{"formula": "Li2Te (111) on top of MgO (100)", "xc": "ML-r²SCAN+rVV10 with HSE06 band edges", "valence offset (film less substrate) [eV]": 2.21}
{"formula": "F-43m SiGe(110) on F-43m InP(100), fit 2", "xc": "ML-r²SCAN+rVV10 with HSE06 band edges", "valence offset (film less substrate) [eV]": 0.67}
{"formula": "CdGeAs2 (100) on top of MnTiO3 (10-14)", "xc": "ML-r²SCAN+rVV10 with HSE06 band edges", "valence offset (film less substrate) [eV]": 1.95}
{"formula": "Pb3O4 (100) on top of Cu2O (110)", "xc": "ML-r²SCAN+rVV10 with HSE06 band edges", "valence offset (film less substrate) [eV]": -0.87}
{"formula": "BaMg2As2 (0001) on top of RbHgF3 (100)", "xc": "ML-r²SCAN+rVV10 with HSE06 band edges", "valence offset (film less substrate) [eV]": 1.78}
{"formula": "NaI (100) on top of tetragonal BaTiO3 (210)", "xc": "ML-r²SCAN+rVV10 with HSE06 band edges", "valence offset (film less substrate) [eV]": 0.67}
{"formula": "PbTe (110) on top of YBO3 (100)", "xc": "ML-r²SCAN+rVV10 with HSE06 band edges", "valence offset (film less substrate) [eV]": 3.27}
{"formula": "Ba3W2O9 (11-23) on top of CaMg2As2 (0001)", "xc": "ML-r²SCAN+rVV10 with HSE06 band edges", "valence offset (film less substrate) [eV]": -4.09}
{"formula": "P63/mmc BN(0001) on P-3m1 Sm2O2S(01-11)", "xc": "ML-r²SCAN+rVV10 with HSE06 band edges", "remark": "4f levels left out", "valence offset (film less substrate) [eV]": -0.78}
{"formula": "Sr2Nb2O7 (010) on top of Y3Al5O12 (110)", "xc": "ML-r²SCAN+rVV10 with HSE06 band edges", "valence offset (film less substrate) [eV]": -0.58}
{"formula": "MgF2 (100) on top of BP (110)", "xc": "ML-r²SCAN+rVV10 with HSE06 band edges", "valence offset (film less substrate) [eV]": -6.30}
{"formula": "I4/mmm Ca4Sb2O(001) on Pnnm RuP2(010)", "xc": "ML-r²SCAN+rVV10 with HSE06 band edges", "valence offset (film less substrate) [eV]": 0.66}